Surrogate-model predictions for real and hypothetical materials (not simulated directly)

Q: What does ML-r2SCAN+rVV10 with HSE06 band edges give for Al (111) in contact with rock salt-type ScN (001)?
A: The electron barrier height is -0.43 eV.

Task: estimate the ML-r²SCAN result for amorphous Co81La19 (at.%) (remark: a learned potential made the glass; the modulus is about 15% above a fully relaxed glass's).
Answer: E 80 GPa